Machine-learning estimates, not calculations

* TiN(100)/PtAl(100) stack: ML-r²SCAN+rVV10 work of interfacial separation 1.7 J m⁻²
* Sc(0001) on zabuyelite-type Li₂CO₃(001): ML-r²SCAN+rVV10 (remark: this method failed a lab check: a work of adhesion's change between two substrates) work of separation (WoS) 0.6 J m⁻²
* LaRh(001)/BaB₂Se₆(001) stack: ML-r²SCAN+rVV10 (remark: this method failed a lab check: work of separation) work of interfacial separation 1.9 J m⁻²
* TiH₂(101)/CuScO₂(112̄2) stack: ML-r²SCAN+rVV10 (remark: this method failed a lab check: work of separation) work of interfacial separation 1.7 J m⁻²
* Cu(111)/SiO₂(101) [I4̄2d] stack: ML-r²SCAN+rVV10 (remark: this method failed a lab check: work of separation) work of interfacial separation 1.7 J m⁻²
* TiSi(001)/TiGa₃(101) stack: ML-r²SCAN+rVV10 work of interfacial separation 2.8 J m⁻²
* Ru₅Si₃(010)/BiGaO₃(001) stack: ML-r²SCAN+rVV10 (remark: this method failed a lab check: work of separation) work of interfacial separation 1.7 J m⁻²
* RbAu(110)/Th₂N₂Te(103) stack: ML-r²SCAN+rVV10 work of interfacial separation 0.7 J m⁻²